Task: estimate the ML-DFT (r2SCAN) result for NiMn₃ (0001) (space group No. 194).
Answer: surface formation energy 1.81 J/m^2

Task: estimate the ML-DFT (r2SCAN) result for AgZr₃O (space group No. 186).
Answer: K0 135 GPa

Q: What does ML-DFT (r2SCAN) give for a-W-P (40 at.% P, balance W) (remark: a learned potential made the glass)?
A: The energy of formation from the elements is 0.01 eV per atom.

Task: estimate the ML-hybrid DFT (HSE06) result for the N vacancy in Mg₃CoC₃N₃ (space group No. 176) (remark: further charges may be stable).
Answer: trap level Et − Ev (0/−) 1.80 eV

Task: estimate the ML-DFT (r2SCAN) result for a-Ga₀.₄₇Se₀.₄₄Sb₀.₀₉ (remark: a learned potential made the glass).
Answer: static dielectric constant 15.2

Q: What does ML-r2SCAN+rVV10 give for Pnnm FeAs2(101) on Pnma Sb2S3(100) (remark: this method failed a lab check)?
A: The interface separation energy is 0.79 J/m^2.

Task: estimate the ML-DFT (r2SCAN) result for Ir alloyed with Ca (T = 550 K).
Answer: free energy of solute segregation to grain boundaries -1.51 eV

Task: estimate the ML-hybrid DFT (HSE06) result for SrCa3Mn4Sn4O16 (space group P63/mmc).
Answer: optical dielectric constant 3.77